{"formula": "fcc Rh(111) deposited on fluorite-type PrH2(111)", "xc": "ML-r²SCAN+rVV10", "remark": "this method failed a lab check", "work per unit area to separate the interface into two free surfaces [J/m^2]": 3.1}